Surrogate-model predictions

Calculations on P42/mnm IrO2(101) on I4/mmm HfH2(101) with ML-predicted r2SCAN+rVV10 yield a W_sep of 4.39 J m⁻². With ML-predicted r2SCAN+rVV10, we obtain for Sc3InN(100) [Pm-3m] grown on YRh2(111) [Fd-3m] a W_sep of 3.03 J m⁻². Calculations on WC(10-10) [P-6m2] grown on Bi4Ge3O12(100) [I-43d] with ML-predicted r2SCAN+rVV10 (remark: this method failed a lab check: work of separation) yield a W_sep of 1.2 J m⁻². With ML-predicted r2SCAN+rVV10, we obtain for ZrB2(10-11) [P6/mmm] grown on BeAl2O4(010) [Pnma] (remark: this method failed a lab check: work of separation) a W_sep of 1.58 J m⁻². With ML-predicted r2SCAN+rVV10, we obtain for HfC(100) [Fm-3m] grown on NiTe2(0001) [P-3m1] a W_sep of 0.95 J m⁻². With ML-predicted r2SCAN+rVV10, we obtain for Cmcm ZrSi(010) on P-6m2 TaN(10-10) a W_sep of 1.72 J m⁻². Calculations on NbIr(101) [P4/mmm] grown on GeO2(10-11) [P3_121] with ML-predicted r2SCAN+rVV10 (remark: this method failed a lab check: work of separation) yield a W_sep of 2.67 J m⁻². Calculations on FeRh(100) [Pm-3m] grown on La(100) [Fm-3m] with ML-predicted r2SCAN+rVV10 yield a W_sep of 3.17 J m⁻². With ML-predicted r2SCAN+rVV10, we obtain for Fm-3m TbAs(100) on Fm-3m CrN(100) (remark: this method failed a lab check: work of separation) a W_sep of 1.16 J m⁻². With ML-predicted r2SCAN+rVV10, we obtain for ThN(100) [Fm-3m] grown on Na(100) [Im-3m] a W_sep of 0.54 J m⁻². Calculations on P6/mmm YCu5(10-10) on Cmc21 Rb2S3(100) with ML-predicted r2SCAN+rVV10 (remark: this method failed a lab check: work of separation) yield a W_sep of 2.44 J m⁻². With ML-predicted r2SCAN+rVV10, we obtain for Pt(110) [Fm-3m] grown on FeAl3Si2(001) [Pbcn] a W_sep of 5.76 J m⁻². Calculations on the W(110)/W-terminated CuAl2-type W2B(001) interface with ML-predicted r2SCAN+rVV10 (remark: this method has passed no lab check, and failed one on pairs that react) yield a W_sep of 6.61 J m⁻². Calculations on TiSi2(010) [Cmcm] grown on AgCuS(010) [Cmcm] with ML-predicted r2SCAN+rVV10 (remark: this method failed a lab check: work of separation) yield a W_sep of 2.03 J m⁻². With ML-predicted r2SCAN+rVV10, we obtain for Ag3Sn(001) [Pmmn] grown on RbDyS2(10-11) [R-3m] (remark: this method failed a lab check: work of separation) a W_sep of 0.64 J m⁻². With ML-predicted r2SCAN+rVV10, we obtain for PrHg(110) [Pm-3m] grown on MnPt(110) [P4/mmm] a W_sep of 2.61 J m⁻². Calculations on SrNiF6(10-10) [R-3m] grown on BaS3(001) [P-42_1m] with ML-predicted r2SCAN+rVV10 yield a W_sep of 1.14 J m⁻². With ML-predicted r2SCAN+rVV10, we obtain for Os(0001) on B-ended ReB2(0001) (rhenium diboride structure) (remark: this method has passed no lab check, and failed one on pairs that react) a W_sep of 4.64 J m⁻². With ML-predicted r2SCAN+rVV10, we obtain for Ga2AsP(100) [P-4m2] [zincblende (110)] grown on Cu3NbSe4(100) [P-43m] a W_sep of 0.6 J m⁻². With ML-predicted r2SCAN+rVV10, we obtain for Y2BiO2(103) [I4/mmm] grown on CuAu(101) [P4/mmm] a W_sep of 1.52 J m⁻². With ML-predicted r2SCAN+rVV10, we obtain for NbPd3(112) [I4/mmm] grown on BaAg5(11-21) [P6/mmm] a W_sep of 2.47 J m⁻². Calculations on Fm-3m BaO(100) on Pnma BiCuS2(001) with ML-predicted r2SCAN+rVV10 yield a W_sep of 0.64 J m⁻². Calculations on CrB(010) [Cmcm] grown on Co2MnSi(111) [Fm-3m] with ML-predicted r2SCAN+rVV10 yield a W_sep of 5.22 J m⁻². With ML-predicted r2SCAN+rVV10, we obtain for Pt2Si(101) [I4/mmm] grown on Pd(110) [Fm-3m] a W_sep of 3.32 J m⁻². With ML-predicted r2SCAN+rVV10, we obtain for the Al(111)/anti-anatase-type Mo2N(101) interface (remark: this method has passed no lab check, and failed one on pairs that react) a W_sep of 3.12 J m⁻². Calculations on Hf3Si2(110) [P4/mbm] grown on VB(010) [Cmcm] with ML-predicted r2SCAN+rVV10 yield a W_sep of 5.13 J m⁻². Calculations on the Sc(0001)/B-terminated aluminium diboride-type YB2(0001) interface with ML-predicted r2SCAN+rVV10 (remark: this method has passed no lab check, and failed one on pairs that react) yield a W_sep of 7.22 J m⁻². With ML-predicted r2SCAN+rVV10, we obtain for TaNi3(010) [Pmmn] grown on RuAl(111) [Pm-3m] a W_sep of 5.81 J m⁻². With ML-predicted r2SCAN+rVV10, we obtain for NdHg(111) [Pm-3m] grown on Ru(0001) [P6_3/mmc] a W_sep of 3.14 J m⁻². Calculations on As2O5(100) [P2_12_12_1] grown on SnF3(100) [Fm-3m] with ML-predicted r2SCAN+rVV10 yield a W_sep of 0.93 J m⁻². Calculations on BaNbO3(111) [Pm-3m] grown on MoC(11-20) [P-6m2] with ML-predicted r2SCAN+rVV10 yield a W_sep of 3.76 J m⁻². Calculations on SrMg(111) [Pm-3m] grown on WC(10-11) [P-6m2] with ML-predicted r2SCAN+rVV10 yield a W_sep of 2.26 J m⁻².